Estimated by a model fitted to DFT

Formula	Theory	Remark	Result
TiB2 (10-11) (P6/mmm)/PtGe2 (110) (Pnnm) junction	estimated r²SCAN+rVV10	-	work of interfacial separation 2.58 J m-2
TiAl(101) on CaCO3(10−14) (calcite structure)	estimated r²SCAN+rVV10	this method failed a lab check: a work of adhesion's change between two substrates	work of separation (WoS) 0.96 J m-2
Hf2S (0001) (P63/mmc)/InI (001) (Cmcm) junction	estimated r²SCAN+rVV10	this method failed a lab check: work of separation	work of interfacial separation 1.65 J m-2
Fe3O4 (110) (Fd-3m)/MgB7 (010) (Imma) junction	estimated r²SCAN+rVV10	this method failed a lab check: work of separation	work of interfacial separation 2.45 J m-2
YP (100) (Fm-3m)/PrN (100) (Fm-3m) junction	estimated r²SCAN+rVV10	this method failed a lab check: work of separation	work of interfacial separation 0.91 J m-2
MoO2 (101) (P42/mnm)/Y2C (0001) (R-3m) junction	estimated r²SCAN+rVV10	-	work of interfacial separation 3.4 J m-2
Pd (111) (Fm-3m)/AlNbO4 (001) (C2/m) junction	estimated r²SCAN+rVV10	this method failed a lab check: work of separation	work of interfacial separation 0.94 J m-2
Im-3m W(111) on P-4m2 Si3Ge(110) [diamond structure (100)]	estimated r²SCAN+rVV10	this method failed a lab check: work of separation	work of interfacial separation 4.3 J m-2
Hf2Ge (112) (I4/mcm)/Li (110) (Im-3m) junction	estimated r²SCAN+rVV10	-	work of interfacial separation 1.99 J m-2
VB (010) (Cmcm)/TbTe (100) (Fm-3m) junction	estimated r²SCAN+rVV10	-	work of interfacial separation 2.49 J m-2
V(110) on Ru-ended RuSi(111) (caesium chloride structure)	estimated r²SCAN+rVV10	this method has passed no lab check, and failed one on pairs that react	work of separation (WoS) 4.88 J m-2
P-421m BaSe3(100) on R3m Sb2TeSe2(0001)	estimated r²SCAN+rVV10	-	work of interfacial separation 0.32 J m-2
Fd-3m LaRu2(110) on F-43m ErAuSn(110)	estimated r²SCAN+rVV10	this method failed a lab check: work of separation	work of interfacial separation 2.96 J m-2
WS2 (0001) (P63/mmc)/SrCu2O2 (101) (I41/amd) junction	estimated r²SCAN+rVV10	-	work of interfacial separation 0.49 J m-2
Pt (110) (Fm-3m)/Ba2HfS4 (001) (I4/mmm) junction	estimated r²SCAN+rVV10	this method failed a lab check: work of separation	work of interfacial separation 1.76 J m-2
Ti2N (210) (P42/mnm)/AgGaTe2 (103) (I-42d) junction	estimated r²SCAN+rVV10	this method failed a lab check: work of separation	work of interfacial separation 2.47 J m-2
PdGe (101) (Pnma)/Nb2Se (001) (C2/m) junction	estimated r²SCAN+rVV10	-	work of interfacial separation 1.42 J m-2
NiAs (10-10) (P63/mmc)/YNi2 (111) (Fd-3m) junction	estimated r²SCAN+rVV10	-	work of interfacial separation 3.17 J m-2
TaMoN (001) (P4/nmm)/SiSe2 (010) (Ibam) junction	estimated r²SCAN+rVV10	this method failed a lab check: work of separation	work of interfacial separation 0.67 J m-2
MgMoN2 (0001) (P63/mmc)/MnTiO3 (01-12) (R-3) junction	estimated r²SCAN+rVV10	-	work of interfacial separation 2.29 J m-2
Cr (110) (Im-3m)/GeO2 (10-10) (P3121) junction	estimated r²SCAN+rVV10	this method failed a lab check: work of separation	work of interfacial separation 3.41 J m-2
Cmcm InI(010) on F-43m AlAs(110)	estimated r²SCAN+rVV10	-	work of interfacial separation 0.35 J m-2
Fm-3m ErSb(100) on Pnma TiB(101)	estimated r²SCAN+rVV10	-	work of interfacial separation 2.38 J m-2
Cmcm SrSn(010) on P-43m Cu3NbSe4(110)	estimated r²SCAN+rVV10	this method failed a lab check: work of separation	work of interfacial separation 1.07 J m-2